Predictions of a model fitted to DFT for possibly hypothetical materials (not calculations)

BaMnO2 (space group P3121), (10-12) surface | ML-r2SCAN | ionisation energy 2.8 eV
(10-1) LiInTi2O6 surface (space group #15) | ML-r2SCAN | ionisation energy 7.4 eV
(111) CaMnO4 surface (space group #60) | ML-r2SCAN | ionisation energy 6.2 eV
(100) SiFe2S4 surface (space group #97) | ML-r2SCAN | ionisation energy 5.4 eV
(100) Mg9Zn3Sn8O28 surface (space group #22) | ML-r2SCAN | ionisation energy 6.2 eV
Gd2SiO4(CO3) (space group P-1), (001) surface | ML-r2SCAN | ionisation energy 7.0 eV
(100) NiTaO4 surface (space group #109) | ML-r2SCAN | ionisation energy 7.3 eV
(001) Sr3TiPd3O8 surface (space group #6) | ML-r2SCAN | ionisation energy 3.3 eV
SrAu2F12 (space group Cc), (010) surface | ML-r2SCAN+rVV10 | ionisation energy 9.7 eV
(0001) Ba3Sr2Cd5Ni5F30 surface (space group #166) | ML-r2SCAN+U | ionisation energy 6.7 eV
(110) PbGe26C27 surface (space group #216) | ML-r2SCAN | ionisation energy 5.4 eV
(100) HgVO3Cl surface (space group #62) | ML-r2SCAN+rVV10 | ionisation energy 8.1 eV
(100) Rh2O3(III)-type indium oxide surface | ML-r2SCAN | ionisation energy 6.1 eV
(100) Hf3Zr6GaTe3N11 surface (space group #12) | ML-r2SCAN | ionisation energy 5.2 eV
(100) CaSm2O4 surface (space group #55) | ML-r2SCAN+U (remark: 4f levels left out) | ionisation energy 5.1 eV
(010) RaBe2Te3 surface (space group #44) | ML-r2SCAN | ionisation energy 4.8 eV
Zn4Cd2Te3Se3 (space group P-1), (01-1) surface | ML-r2SCAN+rVV10 | ionisation energy 5.7 eV
Sr3Se2S (space group P-3m1), (10-10) surface | ML-r2SCAN+rVV10 | ionisation energy 4.0 eV
CsBeSb (space group P4/nmm), (001) surface | ML-r2SCAN | ionisation energy 1.3 eV
(100) NiSbS3 surface (space group #14) | ML-r2SCAN | ionisation energy 5.2 eV
(10-12) MgCdSeS surface (space group #156) | ML-r2SCAN+rVV10 | ionisation energy 6.1 eV
(010) MnTiSiO5 surface (space group #2) | ML-r2SCAN+U | ionisation energy 6.4 eV
(001) MgZn9Bi2S12 surface (space group #2) | ML-r2SCAN | ionisation energy 5.1 eV
(110) Mg2CdZnO4 surface (space group #31) | ML-r2SCAN+D4 | ionisation energy 5.9 eV